ML-r2SCAN+rVV10 predicts that non-crystalline TiO2-Ta2O5-ZrO2 (molar ratio 69:14.9:16.1) (remark: a learned potential made the glass) has a ΔE_form of -3.27 eV/atom.
ML-DFT (r2SCAN) gives a-Co65B22P13 (at.%) (remark: a learned potential made the glass) a ΔE_form of -0.10 eV/atom.